Estimates for ideal, clean interfaces

With ML-r2SCAN+rVV10, we obtain for the tetragonal Nb₃B₂(100)/half-Heusler DyNiSb(110) interface (remark: this method failed a lab check: work of separation) a work of separation of 3.08 J/m².
With ML-r2SCAN+rVV10, we obtain for the L12 ScRh₃(110)/trigonal ZrTe₂(0001) interface a work of separation of 1.85 J/m².
Calculations on Al(111)/Ta-terminated CuAl2-structured Ta₂B(001) with ML-r2SCAN+rVV10 (remark: this method has passed no lab check, and failed one on pairs that react) yield a work of separation of 3.6 J/m².
Calculations on the cubic SrMg(110)/orthorhombic CaH₂(001) interface with ML-r2SCAN+rVV10 (remark: this method failed a lab check: work of separation) yield a work of separation of 1.03 J/m².
Calculations on the hexagonal Re(10-10)/tetragonal BaTe₃(100) interface with ML-r2SCAN+rVV10 (remark: this method failed a lab check: work of separation) yield a work of separation of 2.4 J/m².
Calculations on RuAl(110)/zircon-structured HfSiO₄(100) with ML-r2SCAN+rVV10 (remark: this method failed a lab check: a work of adhesion's change between two substrates) yield a work of separation of 1.01 J/m².
Calculations on Cd(0001) on BaO(001) (rock salt structure) with ML-r2SCAN+rVV10 (remark: this method failed a lab check: a work of adhesion's change between two substrates) yield a work of separation of 0.66 J/m².
Calculations on the cubic ZnAl₂O₄(111)/monoclinic TiS₃(10-1) interface with ML-r2SCAN+rVV10 yield a work of separation of 1.15 J/m².
With ML-r2SCAN+rVV10, we obtain for the bcc W(110)/hexagonal MoTe₂(0001) interface (remark: this method failed a lab check: work of separation) a work of separation of 1.36 J/m².
Calculations on Ca(001)/V-terminated 211 MAX-structured V₂AlC(0001) with ML-r2SCAN+rVV10 (remark: this method has passed no lab check, and failed one on pairs that react) yield a work of separation of 2.11 J/m².
Calculations on C2/c Nb2O5(100) on Pnma GeS(100) with ML-r2SCAN+rVV10 yield a work of separation of 0.37 J/m².
Calculations on the body-centered tetragonal In(110)/CaFe2O4-type SrY₂O₄(001) interface with ML-r2SCAN+rVV10 (remark: this method failed a lab check: work of separation) yield a work of separation of 0.92 J/m².